Surrogate-model predictions

Task: estimate the ML-predicted r2SCAN+rVV10 result for Fm-3m titanium carbide (100) deposited on P63/mmc cobalt(0001).
Answer: interface separation energy 3.56 J m-2

Task: estimate the ML-predicted r2SCAN+rVV10 result for P-62m palladium silicide (10-10) deposited on Fm-3m rubidium bromide (110) (remark: this method failed a lab check: work of separation).
Answer: interface separation energy 0.52 J m-2

Task: estimate the ML-predicted r2SCAN+rVV10 result for Pm-3m cobalt aluminide (100) deposited on Pbcm lead(II) oxide (100) (remark: this method failed a lab check: work of separation).
Answer: interface separation energy 1.45 J m-2

Task: estimate the ML-predicted r2SCAN+rVV10 result for Pnma nickel monosilicide (111) deposited on P-3m1 titanium diselenide (0001).
Answer: interface separation energy 1.29 J m-2

Q: What does ML-predicted r2SCAN+rVV10 give for Cmc21 barium zinc fluoride (010) deposited on Fd-3m germanium(100)?
A: The interface separation energy is 0.31 J m-2.

Task: estimate the ML-predicted r2SCAN+rVV10 result for P21/c tantalum oxynitride (100) deposited on R-3 barium hexafluorostannate (10-10).
Answer: interface separation energy 1.2 J m-2

Q: What does ML-predicted r2SCAN+rVV10 give for Pnma gadolinium aluminate (100) deposited on Fm-3m potassium sulfide (110)?
A: The interface separation energy is 0.97 J m-2.

Task: estimate the ML-predicted r2SCAN+rVV10 result for Ccce AuSn4(010) deposited on C2/m alumina(100) (remark: this method failed a lab check: work of separation).
Answer: interface separation energy 0.33 J m-2

Task: estimate the ML-predicted r2SCAN+rVV10 result for the barium(110)/ceria(110) interface (remark: this method failed a lab check: a work of adhesion's change between two substrates).
Answer: work of interfacial separation per unit area 1.91 J m-2

Task: estimate the ML-predicted r2SCAN+rVV10 result for P21/c molybdenum dioxide (010) deposited on Fm-3m lead(111).
Answer: interface separation energy 0.75 J m-2

Task: estimate the ML-predicted r2SCAN+rVV10 result for C2/m CuAl(10-1) deposited on Fm-3m iridium(111).
Answer: interface separation energy 4.57 J m-2

Q: What does ML-predicted r2SCAN+rVV10 give for Fd-3m ZrMo2(111) deposited on I-42d copper aluminum disulfide (103) (remark: this method failed a lab check: work of separation)?
A: The interface separation energy is 2.99 J m-2.